# Neural-network predictions for materials that may not exist (not simulated directly)

[an ML model of a learned potential] amorphous As19Sb18Ge11Te29Se23: mass density = 5.15 g/cm³
[ML-r²SCAN+rVV10] Ti5Se4(110)/Sr3Ti2O7(001) interface (remark: this method failed a lab check): ideal work of separation = 1.02 J m⁻²